Machine-learning estimates, not calculations

ZrO2 [P21/c], vanadium migration by the interstitial mechanism, monoclinic, charge +1
functional: estimated HSE06
migration barrier: 2.56 eV

3C-SiC, vacancy-mediated Cr_Si (V_Si partner) with charge +1
functional: estimated r2SCAN
diffusion barrier: 5.6 eV

C [Fd-3m], vacancy-mediated chromium diffusion, diamond-cubic, on C's site, paired with a vacancy of C, charge -2
functional: estimated r2SCAN
long-range migration barrier: 7.49 eV